Estimates for ideal, clean interfaces

* film of cubic BaNbO<sub>3</sub>(100) on tetragonal Ba<sub>4</sub>Sb<sub>2</sub>O(001): ML-predicted r²SCAN+rVV10 (remark: this method failed a lab check: work of separation) interfacial work of separation 0.9 J m-2
* film of NiAs-type rhodium monotelluride (10-10) on palmierite-type barium orthovanadate (0001): ML-predicted r²SCAN+rVV10 (remark: this method failed a lab check: work of separation) interfacial work of separation 0.3 J m-2
* film of orthorhombic dimolybdenum carbide (010) on tetragonal CoPt(101): ML-predicted r²SCAN+rVV10 interfacial work of separation 4.3 J m-2
* film of α-Ti<sub>3</sub>AlC<sub>2</sub>(0001) on cubic YMg(111): ML-predicted r²SCAN+rVV10 interfacial work of separation 2.8 J m-2
* film of titanium dioxide (101) [P4<sub>2</sub>/mnm] on hexagonal SrAgP(0001): ML-predicted r²SCAN+rVV10 interfacial work of separation 1.1 J m-2
* film of titanium dioxide (100) [P4<sub>2</sub>/mnm] on cubic gallium phosphide (111)B: ML-predicted r²SCAN+rVV10 interfacial work of separation 0.5 J m-2
* Fm-3m YSe(100) on Cmce KO(010): ML-predicted r²SCAN+rVV10 (remark: this method failed a lab check: work of separation) interfacial work of separation 0.5 J m-2
* film of orthorhombic thorium diselenide (101) on γ-Sr<sub>2</sub>GeSe<sub>4</sub>(100): ML-predicted r²SCAN+rVV10 interfacial work of separation 0.5 J m-2
* film of cubic aluminum phosphide (100) on cubic gallium phosphide (100): ML-predicted r²SCAN+rVV10 interfacial work of separation 2.4 J m-2
* Pm-3n V3Sn(110) on P21/m Nb2Se3(10-1): ML-predicted r²SCAN+rVV10 interfacial work of separation 2.9 J m-2
* I41/amd Sn(100) on C2/m Pt3Si(10-1): ML-predicted r²SCAN+rVV10 interfacial work of separation 2.1 J m-2
* film of hexagonal NbAu<sub>2</sub>(10-11) on ε-Cu<sub>15</sub>Si<sub>4</sub>(110): ML-predicted r²SCAN+rVV10 interfacial work of separation 3.1 J m-2